Surrogate-model predictions

## diamond (carbon), defect pair of B on a lattice site and Pt on a lattice site (BC–PtC)
surrogate DFT-HSE06 results
binding energy (positive if they attract) (B_C(-1) + Pt_C(0) → B_C–Pt_C(-1)): 0.3 eV

## bixbyite In2O3 (Ia-3), Be on In's site next to Te on O's site
surrogate DFT-HSE06 results
binding energy (positive if they attract) (Be_In(+1) + Te_O(+4) → Be_In–Te_O(+5)): 4.09 eV